Surrogate-model predictions for real and hypothetical materials (not first-principles results).

Q: What does ML-r2SCAN+U give for Nb2Mn2O7 (#12) (remark: without LO-TO splitting)?
A: The maximum zone-center phonon frequency (no LO-TO splitting) is 909 cm^-1.

Q: What does ML-r2SCAN meta-GGA give for HfScLi2N3 (#10) (remark: without LO-TO splitting)?
A: The maximum zone-center phonon frequency (no LO-TO splitting) is 707 cm^-1.

Q: What does ML-r2SCAN+U give for MgMnO(AsO4) (Cc) (remark: without LO-TO splitting)?
A: The maximum zone-center phonon frequency (no LO-TO splitting) is 887 cm^-1.

Q: What does ML-PBEsol+U give for ScAsO3 (Pnma) (remark: without LO-TO splitting)?
A: The maximum zone-center phonon frequency (no LO-TO splitting) is 688 cm^-1.

Q: What does ML-r2SCAN meta-GGA give for MgCdS2 (Pna21) (remark: without LO-TO splitting)?
A: The maximum zone-center phonon frequency (no LO-TO splitting) is 351 cm^-1.

Task: estimate the ML-r2SCAN meta-GGA result for KTaSb2O6 (Pa-3) (remark: without LO-TO splitting).
Answer: maximum zone-center phonon frequency (no LO-TO splitting) 879 cm^-1

Task: estimate the ML-r2SCAN+U result for WPdCoF9 (#2) (remark: without LO-TO splitting).
Answer: maximum zone-center phonon frequency (no LO-TO splitting) 698 cm^-1

Q: What does ML-r2SCAN+rVV10 give for Si3Bi4Sb8Se24 (P21/c) (remark: without LO-TO splitting)?
A: The maximum zone-center phonon frequency (no LO-TO splitting) is 453 cm^-1.

Q: What does ML-r2SCAN+rVV10 give for RaTe (#225) (remark: without LO-TO splitting)?
A: The maximum zone-center phonon frequency (no LO-TO splitting) is 105 cm^-1.

Q: What does ML-r2SCAN+rVV10 give for N2H6MnO6P2 (#82) (remark: without LO-TO splitting)?
A: The maximum zone-center phonon frequency (no LO-TO splitting) is 3485 cm^-1.

Task: estimate the ML-r2SCAN+rVV10 result for C5H6O7U (P21) (remark: without LO-TO splitting).
Answer: maximum zone-center phonon frequency (no LO-TO splitting) 3360 cm^-1

Task: estimate the ML-HSE06 hybrid DFT result for Ag3SbS3 (#19) (remark: without LO-TO splitting).
Answer: maximum zone-center phonon frequency (no LO-TO splitting) 360 cm^-1